# Learned estimates of DFT results for real and hypothetical materials (not calculations)

ML-DFT (r2SCAN) run on PtZn contact on Si(110) finished: interface energy = 0.13 J/m^2